Machine-learning estimates, not calculations

According to estimated r²SCAN+rVV10, orthorhombic NiSi (001)/cubic Co2MnGa (110) has an interface separation energy of 3.46 J/m2. At the estimated r²SCAN+rVV10 level, Cmc21 WP2(010) on R-3m RbTmS2(10-11) (remark: this method failed a lab check: work of separation) shows an interface separation energy of 0.64 J/m2.